crystal & symmetry & system & theory & result \\
\hline
Cr$_{3}$CuS$_{5}$ & Pna2$_{1}$, orthorhombic & (0 1 0) face & an ML model of the study of adsorption in HSE06 (starting from r2SCAN's structures) & ΔE$_{ads}$(OH) at the HSE06 level -0.1 eV \\
RuMgAs & Pnma, orthorhombic & (1 0 1) face & an ML model of the study of adsorption in HSE06 (starting from r2SCAN's structures) & ΔE_H* (HSE06) -0.9 eV \\
Be$_{3}$Ti$_{2}$N$_{2}$ & C2/m, monoclinic & (1 1 0) face & ML-r2SCAN & E$_{ads}$(S) from r2SCAN -2.9 eV \\
C$_{3}$ON$_{3}$ & I$\bar{4}$3m, cubic & (1 0 0) face & ML-RPBE & adsorption energy of CO calculated with the RPBE functional -0.1 eV \\
TlInCdNi$_{9}$N$_{3}$ & R3m, rhombohedral & (0001) face & ML-r2SCAN & E$_{ads}$(H) from r2SCAN -0.7 eV \\
Bi$_{3}$AgCu$_{3}$ & P$\bar{1}$, triclinic & (0 0 1) face & an ML model of the study of adsorption in HSE06+D4 (starting from r2SCAN's structures) & HSE06-D4 adsorption energy of COOH -0.1 eV \\
Pb$_{5}$Rh$_{2}$Ir$_{3}$Gd$_{5}$ & P$\bar{6}$2m, hexagonal & (11$\bar{2}$1) face & ML-r2SCAN & E$_{ads}$(F) from r2SCAN -2.1 eV \\
SnAgCu & I4/mmm, tetragonal & (0 0 1) face & ML-RPBE & RPBE-calculated hydrogen adsorption energy ΔE_H* 0.5 eV \\
Nb$_{4}$Ta$_{4}$Ga & I4/mmm, tetragonal & (1 1 0) face & an ML model of the study of adsorption in HSE06+D4 (starting from r2SCAN's structures) & HSE06+D4 adsorption energy of hydrogen -1.3 eV \\
ZnPd & Pm-3m & (110) surface & ML-r2SCAN & adsorption energy of H$_{2}$O calculated with the r²SCAN functional -0.4 eV \\
PtZnCo$_{2}$ & Pmn2$_{1}$, orthorhombic & (0 1 1) face & an ML model of the study of adsorption in HSE06+D4 (starting from r2SCAN's structures) & HSE06-D4 adsorption energy of CO -1.7 eV \\
MnIr4Ga3 & R-3m & (10-11) surface & ML-r2SCAN & E$_{ads}$(H) from r2SCAN -0.7 eV \\